All results below come from a machine-learned surrogate that estimates what the named method would give; none is a calculation or measurement. Some random noise has been added.

In ML-HSE06, the association energy (neutral pair from neutral constituents, positive if bound) associated with the bismuth–arsenic complex (Bi(O)–As(Ti)) in anatase TiO2 (I41/amd, no. 141) is 3.2 eV.
Property: pairing energy (positive means attraction) for neutral defects; system: a complex of a niobium atom occupying a lanthanum lattice site and a zirconium atom occupying a lanthanum lattice site in rhombohedral LAO (R3̄c); ML-HSE06 value: 0.3 eV.
The ML-HSE06 result for the complex binding energy (neutral pair from neutral constituents, energy cost of separating the pair) of the Li(Ti)–As(Ti) center in anatase (TiO2) is about 3.50 eV.
Note that the ML-HSE06 association energy (neutral defects, > 0 is attractive) for Li_Ga–P_As in GaAs is 0.3 eV.
Density functional theory with ML-HSE06 puts the binding energy (positive if they attract) (between neutral defects) for the Re-Sc pair (Re_Si–Scᵢ) in β-silicon nitride (P6₃/m, #176) at 4.89 eV.
For a nearest-neighbor Nb_{i}–Zr_{Al} pair in theta-Al2O3, the ML-HSE06 binding energy for neutral pair from neutral constituents (energy cost of separating the pair) is 0.9 eV.
If ML-HSE06 is used for a Cr interstitial neighboring a La dopant on a Ge site (Cr_i–La_Ge) in rutile GeO2, the resulting binding energy Eb (isolated defects minus complex) for neutral defects is about 4.0 eV.
